Formula; Space group; System; Theory; Remark; Result
Hf8Ag2SnO18; Cm; -; ML-r²SCAN+U; -; estimated band gap 2.6 eV
amorphous hafnium lutetium oxynitride (Lu/(Hf+Lu) = 0.27, N/(N+O) = 0.33); -; -; ML-r²SCAN with HSE06's shift; "a learned potential made the glass; this method failed a lab check"; estimated Tauc gap 3.6 eV
Sn3GeO8; Immm; hydrogen interstitial defect; an ML model of the study of a defect (r²SCAN, against HSE06's band edges); further charges may be stable; defect's formation energy in mid-gap, under the growth that favours it -0.5 eV
Ag12Pt10Zn3; R3m; neutral vacant platinum site, Pt-rich; ML-r2SCAN meta-GGA; -; formation energy 0.6 eV